Approximate values from a learned model for real and hypothetical materials (not first-principles results)

According to ML-DFT-r2SCAN, Zn2Ru2ScC [P4/mmm] has an elastic modulus of 229 GPa.
At the ML-r2SCAN+D4 level, BiGaCdSe [P63mc] shows an elastic modulus of 55 GPa.
According to ML-DFT-r2SCAN, GaPt5Ni2 [Pbam] has an elastic modulus of 208 GPa.
At the ML-DFT-r2SCAN level, PdYGe3 [Cmmm] shows an elastic modulus of 128 GPa.
At the ML-DFT-r2SCAN level, Si38VN39 [P31m] shows an elastic modulus of 280 GPa.
According to ML-DFT-r2SCAN, InYF6 [Fm-3m] has an elastic modulus of 88 GPa.
At the ML-DFT-r2SCAN level, SiNb6Se8 [P-3] shows an elastic modulus of 143 GPa.
At the ML-DFT-r2SCAN level, Co4Sr5N5 [I4/mmm] shows an elastic modulus of 102 GPa.
At the ML-DFT-r2SCAN level, ScTi2HfN [P21/c] shows an elastic modulus of 181 GPa.
At the ML-DFT-r2SCAN level, LiAsWO6 [P-421m] shows an elastic modulus of 211 GPa.
According to ML-r2SCAN+rVV10, Li6CuGe2Te9 [I-42m] has an elastic modulus of 23.5 GPa.
At the ML-DFT-PBEsol level, Tc9PaPr2SrN7 [P63/mmc] shows an elastic modulus of 264 GPa.
According to ML-r2SCAN+U, Zn4Ca5Sb6O24 [I4122] has an elastic modulus of 161 GPa.
At the ML-r2SCAN+U level, Sr4Co3O10B [Amm2] shows an elastic modulus of 163 GPa.
According to ML-r2SCAN+rVV10, MoLi3N3 [Cc] has an elastic modulus of 119 GPa.
According to ML-DFT-r2SCAN, Sr2CsO4 [Fd-3m] has an elastic modulus of 56 GPa.
At the ML-DFT-r2SCAN level, Pb4TaLi2RbO12 [C2] shows an elastic modulus of 80 GPa.
At the ML-DFT-r2SCAN level, BiGaSr6 [P4/mmm] shows an elastic modulus of 33.8 GPa.
At the ML-r2SCAN+rVV10 level, NiHf20CsTe8 [Pm] shows an elastic modulus of 75 GPa.
At the ML-r2SCAN+rVV10 level, CaHgSn2S4 [P-3] shows an elastic modulus of 36.0 GPa.
At the ML-DFT-r2SCAN level, Y4P2S3 [Pnnm] shows an elastic modulus of 115 GPa.
According to ML-DFT-PBEsol, GaNi6Y12 [Im-3] has an elastic modulus of 71 GPa.
According to ML-DFT-r2SCAN, Ru2NbTaLa [I-4m2] has an elastic modulus of 89 GPa.
At the ML-DFT-r2SCAN level, Al7Ca3Si5 [P31m] shows an elastic modulus of 98 GPa.